According to ML-r²SCAN, As₂Ga₂OSr (#31) has a mh of 0.52 mₑ.
According to ML-r2SCAN+U+rVV10, Br₈Fe₁₆I₂₀KPtTe₄ (#146) has a mh of 8.7 mₑ.
At the ML-r2SCAN+rVV10 level, Mg₃Se₅Ti (#115) shows a mh of 1.17 mₑ.
According to ML-r2SCAN+rVV10, B₁₃BrCu₂H₉N₄ (#11) has a mh of 4.6 mₑ.
At the ML-r2SCAN+rVV10 level, Cl₄I₂Ru₃ (#156) shows a mh of 5.0 mₑ.
According to ML-r²SCAN, Ba₆Cd₂F₁₈Mg (#64) has a mh of 13.0 mₑ.
According to ML-r²SCAN, BiGaGeO5 (P21) has a mh of 2.72 mₑ.
At the ML-r2SCAN+U level, As₃Cr₂Mn₁₅Na₃O₂₆ (#129) shows a mh of 4.9 mₑ.
According to ML-r²SCAN, La₃O₂₄Y₁₃ (#1) has a mh of 6.6 mₑ.
At the ML-r2SCAN+rVV10 level, As₂₀H₃₂MnO₁₂W₆ (#2) shows a mh of 7.1 mₑ.
According to ML-r2SCAN+rVV10, F₂I₂Tc (#71) has a mh of 1.00 mₑ.
According to ML-r2SCAN+rVV10, Br₃I₄STa₃ (#156) has a mh of 7.1 mₑ.
At the ML-r2SCAN+rVV10 level, Cl₈H₂LaTc (#57) shows a mh of 7.9 mₑ.
According to ML-r²SCAN, AgCuO₄U (#82) has a mh of 6.3 mₑ.
According to ML-r²SCAN, CaO₅PdSm₂ (#127) has a mh of 3.13 mₑ.
At the ML-r²SCAN level, Hf₃Mg₂O₈ (#12) shows a mh of 2.75 mₑ.
According to ML-r2SCAN+U, Ti2V2O7 (P1) has a mh of 10.1 mₑ.
At the ML-r2SCAN+rVV10 level, Br₂NbSe₂ (#154) shows a mh of 3.5 mₑ.
At the ML-r²SCAN level, CaSi2B2O8 (Pnma) shows a mh of 10.4 mₑ.
At the ML-r²SCAN level, CaF₉Hg₂K₃ (#164) shows a mh of 1.94 mₑ.
According to ML-r²SCAN, O₄Ra₂Zr (#55) has a mh of 2.42 mₑ.
According to ML-r2SCAN+rVV10, OSeSi₁₃ (#58) has a mh of 0.42 mₑ.
According to ML-r2SCAN+rVV10, C₁₇H₁₃AgN₂OTe (#9) has a mh of 5.8 mₑ.
At the ML-r2SCAN+U level, Na₃O₉SeSi₃V (#198) shows a mh of 20.9 mₑ.